{"compound": "Ca1 Ga2 O4", "space_group": "No. 227", "system": "temperature: 300", "method": "ML-r2SCAN meta-GGA", "average LTC at room temperature excluding isotope scattering, from r2SCAN Boltzmann transport calculations [W/(m·K)]": 5.7}
{"compound": "Ga2 Ge1 O4", "space_group": "No. 40", "system": "evaluated at temperature T = 300 K", "method": "ML-r2SCAN meta-GGA", "isotope-pure lattice thermal conductivity (LTC) [W/(m·K)]": 4.3}
{"compound": "KYP2O7", "space_group": "P21/c", "system": "at 300 K", "method": "ML-r2SCAN meta-GGA", "isotope-pure lattice thermal conductivity (LTC) [W/(m·K)]": 0.77}
{"compound": "O5 Se2 Sn2 Tb2", "space_group": "No. 139", "method": "ML-r2SCAN meta-GGA", "average LTC at room temperature excluding isotope scattering, from r2SCAN Boltzmann transport calculations [W/(m·K)]": 6.7}